Estimated by a model fitted to DFT

{"compound": "monoclinic HfO2", "space_group": "P21/c", "system": "nearest-neighbor pair of a Ni_i interstitial and Sr in place of one Hf atom", "method": "surrogate HSE06", "binding energy of the -1 complex [eV]": 0.88}
{"compound": "diamond (C)", "system": "Br on C's site next to N on C's site", "method": "surrogate HSE06", "charge-conserving binding energy for Br_C(+1) + N_C(+1) → Br_C–N_C(+2) [eV]": 1.26}
{"compound": "monoclinic ZrO2", "system": "Zn substituting for Zr beside a Ba atom occupying a Zr site", "method": "estimated HSE06", "binding energy (positive if they attract) (Ba_Zr(0) + Zn_Zr(0) → Ba_Zr–Zn_Zr(0)) [eV]": 1.77}
{"compound": "BN", "space_group": "F-43m", "system": "mobile interstitial Pt in the 0 charge state, zinc-blende", "method": "ML-r2SCAN", "migration barrier [eV]": 1.78}
{"compound": "4H-SiC", "system": "Cl_Si-C_i complex", "method": "ML-predicted HSE06", "neutral-state association energy [eV]": 4.19}
{"compound": "zinc-blende GaSb", "system": "interstitial F atoms [+1]", "method": "ML-r2SCAN", "activation energy for migration [eV]": 0.87}
{"compound": "θ-Al2O3", "system": "fluorine replacing an oxygen atom paired with lanthanum substituting for aluminum", "method": "ML-estimated HSE06", "pair binding energy (F_O(-1) + La_Al(0) + e⁻ → F_O–La_Al(-2)) [eV]": 1.48}
{"compound": "quartz (SiO2)", "space_group": "P3_221", "system": "P dopant on a Si site complexed with vanadium at an interstitial site", "method": "ML-HSE", "pair binding energy (neutral defects, positive = bound) [eV]": 2.54}
{"compound": "hexagonal La2O3", "system": "nearest-neighbor pair of substitutional Sn on the La sublattice and substitutional F on the O sublattice", "method": "ML-estimated HSE06", "remark": "shallow levels aren't counted", "transition level above valence band (-2/-4) [eV]": 4.97}
{"compound": "Si-I", "system": "Mn_i defect in the first coordination shell of the Ni interstitial", "method": "ML-predicted HSE06", "binding energy for all-neutral constituents [eV]": 0.34}
{"compound": "SnO", "space_group": "P4/nmm", "system": "Ti(i) [+2], tetragonal", "method": "ML-predicted HSE06", "migration energy [eV]": 0.83}
{"compound": "wurtzite GaN", "space_group": "P63mc", "system": "C on Ga's site next to F on N's site", "method": "surrogate HSE06", "energy released by the reaction C_Ga(+1) + F_N(0) → C_Ga–F_N(+1) [eV]": 2.09}
{"compound": "wurtzite AlN", "space_group": "P63mc", "system": "Mn interstitial next to an extra Ni atom between lattice sites", "method": "surrogate HSE06", "binding energy (positive if they attract) (Fermi level at the valence band's top) [eV]": -2.37}
{"compound": "germanium", "system": "As on Ge's site next to interstitial Cl", "method": "estimated HSE06", "binding energy associated with As_Ge(+1) + Cl_i(0) + e⁻ → As_Ge–Cl_i(0) [eV]": 0.62}
{"compound": "HfZrO4", "space_group": "Pc", "system": "nearest-neighbor pair of substitutional tellurium on the oxygen sublattice and strontium on the zirconium site, an ordered alloy", "method": "ML-HSE06", "association energy for Sr_Zr(0) + Te_O(+4) → Sr_Zr–Te_O(+4) [eV]": 2.91}
{"compound": "β-Si3N4", "system": "C on N's site next to Y on Si's site", "method": "ML-predicted HSE06", "binding energy (positive if they attract) (C_N(+1) + Y_Si(-1) → C_N–Y_Si(0)) [eV]": 0.92}